# Learned estimates of DFT results (not calculations)

| Formula | Theory | Remark | Result |
|---|---|---|---|
| CaHf0.75Zr0.25O3–LaScO3 heterointerface (substrate: SrTiO3(001)) | an ML model of a dielectric-dependent hybrid + spin-orbit coupling | this method failed a lab check | conduction band lineup (LaScO3 measured from CaZr0.25Hf0.75O3) 0.2 eV |
| Sr0.5Ba0.5HfO3–Sr0.5Ba0.5ZrO3 heterointerface (substrate: SrHf0.5Ge0.5O3(001)) | an ML model of a dielectric-dependent hybrid + spin-orbit coupling | this method failed a lab check | conduction band lineup (Ba0.5Sr0.5ZrO3 measured from Ba0.5Sr0.5HfO3) -0.5 eV |
| KTaO3–LaIn0.5Al0.5O3 heterointerface (substrate: PbTiO3(001)) | an ML model of a dielectric-dependent hybrid + spin-orbit coupling | this method failed a lab check | conduction band lineup (LaAl0.5In0.5O3 measured from KTaO3) 2.6 eV |
| K0.5Na0.5Ta0.5Nb0.5O3–Ba0.5Ca0.5Zr0.25Hf0.75O3 heterointerface (substrate: PbSnO3(001)) | an ML model of a dielectric-dependent hybrid + spin-orbit coupling | this method failed a lab check | conduction band lineup (Ba0.5Ca0.5Zr0.25Hf0.75O3 measured from K0.5Na0.5Ta0.5Nb0.5O3) 2.2 eV |
| LaGaO3–AgTaO3 heterointerface (substrate: K0.5Na0.5NbO3(001)) | an ML model of a dielectric-dependent hybrid + spin-orbit coupling | this method failed a lab check | conduction band lineup (AgTaO3 measured from LaGaO3) -1.7 eV |
| BiSc0.25Ga0.75O3–SrSn0.75Hf0.25O3 heterointerface (substrate: SrSnO3(001)) | an ML model of a dielectric-dependent hybrid + spin-orbit coupling | this method failed a lab check | conduction band lineup (SrHf0.25Sn0.75O3 measured from BiGa0.75Sc0.25O3) 0.7 eV |
| PbSn0.75Hf0.25O3–Y0.5La0.5ScO3 heterointerface (substrate: SrZr0.5Hf0.5O3(001)) | an ML model of a dielectric-dependent hybrid + spin-orbit coupling | this method failed a lab check | conduction band lineup (La0.5Y0.5ScO3 measured from PbHf0.25Sn0.75O3) 2.1 eV |
| Ba0.5Pb0.5Zr0.25Hf0.75O3–SrHfO3 heterointerface (substrate: LaInO3(001)) | an ML model of a dielectric-dependent hybrid + spin-orbit coupling | this method failed a lab check | conduction band lineup (SrHfO3 measured from Ba0.5Pb0.5Zr0.25Hf0.75O3) 1.2 eV |